GeLa8Pb5 (No. 82), (Pb_Ge + Ge_Pb) defect complex, charge: 0 / ML-r²SCAN / total energy change on exchanging the positions of two nearby atoms: 0.1 eV
AsCuGa2Se2 (No. 119) / ML-r²SCAN / CBM effective mass: 0.07 m_e